Estimated by a model fitted to DFT

Compound & Theory & Remark & Work of separation W$_{sep}$ [J m⁻²] \\
\hline
NdSF(001)/Ca$_2$SnO$_4$(010) interface & ML-estimated r²SCAN+rVV10 & - & 1.04 \\
Fm-3m BaO(100) on R-3m Ca2AsI(10-14) & ML-estimated r²SCAN+rVV10 & - & 0.6 \\
ZrRh$_3$(111)/KI(110) interface & ML-estimated r²SCAN+rVV10 & this method failed a lab check: work of separation & 0.8 \\
MgF$_2$(100)/c-BN(110) interface & ML-estimated r²SCAN+rVV10 & - & 0.74 \\
Co$_2$AlSi$_2$(01-11)/Nb$_2$O$_5$(100) interface & ML-estimated r²SCAN+rVV10 & this method failed a lab check: work of separation & 1.32 \\
VTc(111)/NbIr(100) interface & ML-estimated r²SCAN+rVV10 & - & 5.67 \\
Sr$_2$Ge(010)/SrAs(10-10) interface & ML-estimated r²SCAN+rVV10 & - & 1.1 \\
W-terminated tungsten carbide-structured WC(0001) with a V(110) overlayer & ML-estimated r²SCAN+rVV10 & this method has passed no lab check, and failed one on pairs that react & 6.08 \\
Re(10-10)/NbIr(100) interface & ML-estimated r²SCAN+rVV10 & - & 5 \\
P-4m2 AlInAs2(112) [zincblende (110)] on Pm-3m CsPbF3(110) & ML-estimated r²SCAN+rVV10 & - & 0.68 \\
Zr$_5$Te$_6$(10-10)/CrI$_3$(0001) interface & ML-estimated r²SCAN+rVV10 & this method failed a lab check: work of separation & 0.29 \\
Pm-3m CoAl(110) on Pmmn RuB2(100) & ML-estimated r²SCAN+rVV10 & - & 4.39 \\
NiAl(110)/Cu$_2$MgSiS$_4$(010) interface & ML-estimated r²SCAN+rVV10 & this method failed a lab check: work of separation & 0.94 \\
I-42d SiO2(100) on P3121 GaAsO4(01-12) & ML-estimated r²SCAN+rVV10 & - & 2.24 \\
TaIr$_3$(111)/PtSe$_2$(0001) interface & ML-estimated r²SCAN+rVV10 & - & 1.91 \\
ZrW$_2$(110)/Ag(111) interface & ML-estimated r²SCAN+rVV10 & - & 3.01 \\
CaF$_2$(111)/Th$_3$N$_4$(0001) interface & ML-estimated r²SCAN+rVV10 & - & 1.43 \\
NbP(103)/ZrRu(110) interface & ML-estimated r²SCAN+rVV10 & - & 3.77 \\
Fddd TiSi2(010) on P63/mmc Ta2AlC(0001) & ML-estimated r²SCAN+rVV10 & - & 4.43 \\
HfS$_2$(0001)/MgO$_2$H$_2$(0001) interface & ML-estimated r²SCAN+rVV10 & - & 0.31 \\
Tm(10-10)/IrGe(011) interface & ML-estimated r²SCAN+rVV10 & - & 4.32 \\
ZrRh$_3$(111)/NiB(010) interface & ML-estimated r²SCAN+rVV10 & - & 3.76 \\
Pm-3n Mo3Ge(110) on F-43m HoAuSn(110) & ML-estimated r²SCAN+rVV10 & this method failed a lab check: work of separation & 3.44 \\
P6/mmm MgB2(10-11) on Fd-3m LaRh2(111) & ML-estimated r²SCAN+rVV10 & - & 2.57 \\
Ti-terminated 312 MAX-structured Ti$_3$AlC$_2$(0001) with a Ni(001) overlayer & ML-estimated r²SCAN+rVV10 & this method has passed no lab check, and failed one on pairs that react & 5.29 \\
Hf(10-11)/RbAu(110) interface & ML-estimated r²SCAN+rVV10 & this method failed a lab check: work of separation & 1.91 \\
YMg(100)/cubic C(100) interface & ML-estimated r²SCAN+rVV10 & this method failed a lab check: work of separation & 5.42 \\
P4/mmm CoPt(001) on P63/mmc ScTe(10-13) & ML-estimated r²SCAN+rVV10 & - & 3.16 \\
rhombohedral barium hexafluorostannate (10$\bar{1}$0)/scheelite calcium tungstate (001) interface & ML-estimated r²SCAN+rVV10 & - & 0.52 \\
Pb(100)/Ni(100) interface & ML-estimated r²SCAN+rVV10 & - & 2.69 \\
HfIr$_3$(111)/trigonal SiO$_2$(10-10) interface & ML-estimated r²SCAN+rVV10 & this method failed a lab check: work of separation & 3.22 \\
litharge-structured SnO(001) with an AgMg(110) overlayer & ML-estimated r²SCAN+rVV10 & this method failed a lab check: a work of adhesion's change between two substrates & 0.49 \\